Machine-learning estimates, not calculations

polar orthorhombic HfO2, Cu on Hf's site next to Sc on Hf's site by ML-HSE06 => defect-pair binding energy for Cu_Hf(-2) + Sc_Hf(-1) → Cu_Hf–Sc_Hf(-3) -0.1 eV